# Estimates from a network trained on simulations for real and hypothetical materials (not calculations)

[ML-DFT (r2SCAN)] PtTe/diamond(001) metal-semiconductor junction: areal energy density of the interface = 4.1 J/m^2
[ML-DFT (r2SCAN)] YIr on diamond(001): areal energy density of the interface = 3.2 J/m^2
[ML-DFT (r2SCAN)] Ti5Ge3/AlN(0001) metal-semiconductor junction: areal energy density of the interface = 2.3 J/m^2
[ML-DFT (r2SCAN)] PdGa5/Si(001) metal-semiconductor junction, with Cl segregated at the interface: areal energy density of the interface = 0.5 J/m^2
[ML-DFT (r2SCAN)] ScPd/AlN(000-1) metal-semiconductor junction: areal energy density of the interface = 1.5 J/m^2
[ML-DFT (r2SCAN)] Ti5Sn3/GaN(10-10) metal-semiconductor junction: areal energy density of the interface = 0.0 J/m^2
[ML-DFT (r2SCAN)] ScPt3/AlP(001) metal-semiconductor junction: areal energy density of the interface = 0.5 J/m^2
[ML-DFT (r2SCAN)] VPd3 on GaP(001): areal energy density of the interface = 0.3 J/m^2
[ML-DFT (r2SCAN)] InBi/Si(001) metal-semiconductor junction: areal energy density of the interface = 0.7 J/m^2
[ML-DFT (r2SCAN)] Au2Ga/AlN(0001) metal-semiconductor junction: areal energy density of the interface = 1.3 J/m^2
[ML-DFT (r2SCAN)] ScB2/AlGaAs2(001) metal-semiconductor junction: areal energy density of the interface = 0.9 J/m^2
[ML-DFT (r2SCAN)] Ni3Si/BeTe(001) metal-semiconductor junction: areal energy density of the interface = 1.5 J/m^2